Estimates, from a fitted model

Table. ML-estimated room-temperature thermal conductivity [W/mK].
PrTl₁₀SbTe₈ is 0.389
AgGaGe₂ is 21.7
InPTe3 [R-3] is 0.87
Mn₃Ge₄ is 6.4
Ho₃CdGeP₅ is 2.23
InAuSb₂ is 16.6
Cd₂Si is 7.4
K2PrTe4 is 0.95